None of the values below was calculated or measured; each is a machine-learned estimate of what the named method would yield. Some random noise has been added.

The predicted E<sub>b</sub> for neutral defects (isolated defects minus complex) for the Hf<sub>N</sub>–Sb<sub>O</sub> complex in sinoite (Si<sub>2</sub>N<sub>2</sub>O), using ML-predicted HSE06, is 1.76 eV.
If you need the binding energy E$_{b}$ (neutral defects, isolated defects minus complex) for the complex formed by a W vacancy and a substitutional Al impurity at the W site (VW–AlW) in 2H-WS$_{2}$, ML-predicted HSE06 gives 0.5 eV.
In ML-predicted HSE06, the binding energy Eb for neutral defects (positive = bound) associated with a pair made of an interstitial scandium atom and an interstitial sulfur atom (Scᵢ–Sᵢ) in tetragonal STO (No. 140) is 3.2 eV.
This section concerns interstitial W next to interstitial Zr in 3C-SiC (F-43m), whose pair binding energy (neutral pair from neutral constituents, positive means attraction) in ML-predicted HSE06 is 3.38 eV.
If ML-predicted HSE06 is used for a nearest-neighbor Bi_Sn–Zr_Sn pair in rutile SnO2 (P4_2/mnm), the resulting binding energy (neutral pair from neutral constituents, energy released on pairing) is 0.3 eV.
For a system consisting of a niobium-for-silicon substitution adjacent to a boron-for-zirconium substitution in zircon-type ZrSiO₄, the ML-predicted HSE06 binding energy of the complex (neutral pair from neutral constituents, positive means attraction) is about 5.5 eV.
[ML-predicted HSE06] The binding energy (positive = bound) for neutral pair from neutral constituents for a defect pair of a S-on-O substitution and a C-on-O substitution in zinc monoxide is 0.4 eV.
If you need the neutral complex binding energy for the Re-on-Mo substitution next to substitutional H on the S site in MoS2 monolayer, ML-predicted HSE06 gives 1.0 eV.
We consider chlorine replacing oxygen next to palladium replacing zirconium in monoclinic zirconium dioxide (P2₁/c), for which the ML-predicted HSE06 binding energy (positive if they attract) (between neutral defects) is 5.0 eV.
Turning to the fluorine–nitrogen complex (F_i–N_i) in zinc blende GaSb (F-43m), the ML-predicted HSE06 binding energy (positive if they attract) (between neutral defects) amounts to 2.0 eV.
Here the binding energy (positive if they attract) (between neutral defects) for the Au_{i}–Fe_{i} pair in HfO2 (hafnium oxide) (Pca2_1) is given by ML-predicted HSE06 as about 3.39 eV.
We consider the ($\mathrm{Na_{i}}$–$\mathrm{Nb_{Be}}$) defect complex in bromellite (beryllium monoxide), for which the ML-predicted HSE06 binding energy (positive if they attract) (between neutral defects) is -0.2 eV.
Estimated binding energy (positive if they attract) (between neutral defects) for a pair made of the Hf interstitial and Cu incorporated on the Sc sublattice (Hf$_{i}$–Cu$_{Sc}$) in cubic Sc$_2$O$_3$ (Ia$\bar{3}$) (ML-predicted HSE06): 9.1 eV.
This section concerns the Re–Au complex (Re_Al–Auᵢ) in θ-Al₂O₃, whose pairing energy (neutral pair from neutral constituents, energy released on pairing) in ML-predicted HSE06 is about 0.5 eV.
As for interstitial Cr next to interstitial Hf in h-BN (P63/mmc), the complex binding energy for neutral pair from neutral constituents (positive means attraction) with ML-predicted HSE06 comes out at 2.00 eV.
The table lists the ML-predicted HSE06 binding energy (positive if they attract) (between neutral defects) for Cl on O's site next to Ru on Al's site in rhombohedral LaAlO3 (R-3c) as 1.5 eV.
